Approximate values from a learned model for known or invented materials (not simulated directly):

ML-r2SCAN+rVV10 run on glassy SnGeTe (atomic ratio Sn:Ge:Te = 16:26:58) (remark: a learned potential made the glass) finished: Young's modulus = 25.7 GPa